Machine-learning estimates, not calculations

{"compound": "monoclinic Pt₅Se₄(001) deposited on body-centered cubic Mo(110)", "method": "estimated r²SCAN+rVV10", "work of separation [J/m²]": 2.95}